# Surrogate-model predictions for materials that may not exist (not first-principles results)

ML-r2SCAN+rVV10 and r2SCAN run on P2Se5 in Fdd2 finished: elastic constant C66 = 6 GPa
ML-r²SCAN run on PrFeCoP2 in I-4m2 finished: elastic constant C66 = 98 GPa
ML-r2SCAN+rVV10 run on La6AsSb2Se3 in C2/m finished: elastic constant C66 = 29 GPa
ML-r²SCAN run on LaSb2 in C2/m, No. 12 finished: elastic constant C66 = 35 GPa
ML-r²SCAN run on CuAgGe6 in P4/mmm, No. 123 finished: elastic constant C66 = 28 GPa
ML-r²SCAN run on Y3Mg2RhGe2Zn in I4mm, No. 107 finished: elastic constant C66 = 66 GPa
ML-r²SCAN run on LaAuZn in Pnma finished: elastic constant C66 = 15 GPa
ML-r²SCAN run on Ni3Fe24Sc5Hf6 in I4/mmm, No. 139 finished: elastic constant C66 = 69 GPa